Output of a DFT surrogate (not first-principles results)

With ML-r2SCAN+rVV10, we obtain for K2S [P63/mmc, no. 194] a m_h of 2.0 m₀.
With ML-r2SCAN, we obtain for In2CuO4 [I4/mmm, no. 139] a mean linear CTE at 300 K of 8 ppm/°C.
With ML-r2SCAN+rVV10, we obtain for P63/mmc Ti3Al(0001) grown on F-43m BAs(111)B (remark: this method failed a lab check) a work of separation (WoS) of 3.5 J/m^2.
Calculations on migration of the molybdenum vacancy in Ba2Sr3Mo6Ir4O30 [P-1, no. 2] (ion charge: 2, path: the easiest) with ML-HSE06 on a learned potential's paths yield a migration barrier of 2.7 eV.
With ML-HSE06, we obtain for Ge3H9Cl3MnN2O2 [Pca21, no. 29] a predicted energy gap of 4.5 eV.
With ML-r2SCAN+rVV10 with HSE06 band edges, we obtain for P63/mmc Ti(10-10) on Imma Zn2SnO4(100) [spinel (110)] (remark: this method failed a lab check) an electron Schottky barrier of -0.2 eV.
Calculations on PaTaVO6 [P-31c] with ML-r2SCAN+U yield a m_h of 12 m₀.
With ML-r2SCAN, we obtain for ScHf13N [P4/mmm, no. 123] a B_0 of 112 GPa.